Properties predicted by machine learning for known or invented materials (not first-principles results):

* Zn4AuW2 (R-3m): ML-r2SCAN, from the Fermi surface mean plasma frequency 4.68 eV